# Predictions of a model fitted to DFT (not first-principles results)

When NbBa on amorphous ZrO2 is calculated with ML-DFT (r2SCAN) (remark: a learned potential made the glass; this method failed a lab check), the effective work function is 3.54 eV.
We ran ML-DFT (r2SCAN) on BaSnTe2N6 (C2/c) (remark: without LO-TO splitting) and found that its highest zone-center phonon is 1686 cm-1.